Surrogate-model predictions

1. P6/mmm ZrB2(10-11) on P63/mmc Zn(0001): surrogate r2SCAN+rVV10 interfacial work of separation 2.36 J m-2
2. GeSb2Te4 (0001) with a RuAl (111) overlayer: surrogate r2SCAN+rVV10 (remark: this method failed a lab check: work of separation) interfacial work of separation 2.72 J m-2
3. RuAl (100) with a CuAu (101) overlayer: surrogate r2SCAN+rVV10 interfacial work of separation 3.49 J m-2
4. Pnma SrZnO2(100) on R-3m CdCl2(0001): surrogate r2SCAN+rVV10 interfacial work of separation 0.24 J m-2